Machine-learning estimates (not simulated directly).

| formula | space group | case | functional | remark | result |
|---|---|---|---|---|---|
| NbTi₂C(10-14) | R-3m, no. 166 | - | ML-PBEsol | - | surface energy 2.06 J/m2 |
| Ta₂BiO₆(113) | P4/mmm, no. 123 | - | ML-r2SCAN | - | surface energy 0.66 J/m2 |
| C54-structured titanium disilicide (111)/vanadium(110) interface | - | - | ML-r²SCAN+rVV10 | this method failed a lab check | work of separation 4.35 J/m² |
| lead selenide (100) (Fm-3m) contacted by TmTl(110) (Pm-3m) | - | - | ML-r²SCAN+rVV10 with HSE06 band edges | this method failed a lab check; 4f levels left out | electron barrier -0.32 eV |
| AlRbSbH | P6₃mc, no. 186 | - | ML-r2SCAN | - | mean electron mass 0.30 m_e |
| Au₄Cu₈Y₉La₃ | P-6m2, no. 187 | - | ML-r2SCAN | - | plasma frequency 2.49 eV |
| a-Si₀.₄₁Zr₀.₃₂Y₀.₂₇O₁.₈₆ | - | - | ML-r²SCAN with HSE06's shift | a learned potential made the glass; this method failed a lab check | predicted Tauc gap 5.63 eV |
| DyNaTe₂ | Fd-3m, no. 227 | N_Te defect | ML-r²SCAN+rVV10 with HSE06 band edges | further charges may be stable; 4f levels left out | transition level above valence band (0/-1) 0.07 eV |
| TiNi₂Ga on top of indium arsenide (110) | - | - | ML-r2SCAN | - | interface energy 0.70 J/m² |
| MnCr₃C₄ | P-6m2, no. 187 | - | ML-PBEsol | - | energy of formation -0.10 eV/atom |
| HgCaSe₂ | Pmn2₁, no. 31 | - | ML-r²SCAN+rVV10 | - | mean electron mass 0.168 m_e |
| CoO-ended PtCoO₂(01−11)/rhodium(111) interface | - | - | ML-r²SCAN+rVV10 | this method failed a lab check | work of separation 2.77 J/m² |
| Cu₁₈Co₁₂Sc₃Ca₂(10-17) | R-3m, no. 166 | - | an ML model of the study of adsorption in HSE06 (starting from r²SCAN's structures) | - | adsorption energy of H by HSE06 -0.74 eV |
| amorphous SiO2/HfO2 with an oxide layer of 50% Dy and 50% Sn | - | - | ML-r2SCAN | a learned potential made the glass; this method failed a lab check; the HfO2 is largely crystalline | threshold shift -0.201 V |
| a-Al₀.₅₅Zr₀.₃₂B₀.₀₇Si₀.₀₆O₁.₆₉ | - | - | ML-r²SCAN+rVV10 | a learned potential made the glass | formation energy -3.30 eV/atom |
| AgMg2InTe4 | I-42m | Fe on Mg's site, in the growth that favours it most | ML-r²SCAN+rVV10 with HSE06 band edges | further charges may be stable | formation energy with Fermi level in mid gap 0.44 eV |